# Estimates from a network trained on simulations for real and hypothetical materials

With ML-r²SCAN, we obtain for CrO3 [P4/nnc] an elastic constant (C12) of 18 GPa.
With ML-r2SCAN+U, we obtain for Hg3V2O7 [#139] an elastic constant (C12) of 96 GPa.
Calculations on Cu5AlSi [#11] with ML-r²SCAN yield an elastic constant (C12) of 114 GPa.
Calculations on Ba7CuSb2O2 [#139] with ML-r2SCAN+rVV10 yield an elastic constant (C12) of 24 GPa.